- Rb3LaSc2Ge3Te8Se (100) surface in C2/m, from the bulk band edges: ML-r²SCAN+rVV10 IP 3.76 eV
- HgBr2 in P-3m1: ML-HSE06 high-frequency relative permittivity 4.42
- rhombohedral MoS2 (0001)/LaSeF (0001) heterostructure: ML-r²SCAN+rVV10 with HSE06 band edges valence band offset (MoS2 relative to LaSeF) -0.70 eV
- BiGaTe3 in P21/m: ML-r²SCAN+rVV10 average electron effective mass 0.272 mₑ
- YIr/Si (111) interface: ML-r2SCAN γ_int -0.27 J/m2
- Cs3KNi8Ge8 (001) surface in P-42m: ML-r2SCAN surface energy γ 0.12 J/m2
- Ti2Ni9Pd in P4/mmm: ML-r2SCAN predicted band gap 0.00 eV
- Mo (111)/ML h-BN contact: ML-r²SCAN+rVV10 unrelaxed work of separation W_sep 0.52 J/m2
- amorphous Al0.81Si0.19O0.9N0.46: an ML model of a learned potential mass density 2.94 g cm⁻³
- MgIn/CdSe (10-10) interface: ML-r2SCAN γ_int -0.62 J/m2
- AlIn4B3Se12 in P-1: ML-G0W0 with spin-orbit coupling predicted band gap 2.14 eV
- Ru3Pd2Ge (10-10) surface in P63/mmc: ML-r2SCAN E_vac − E_F 4.83 eV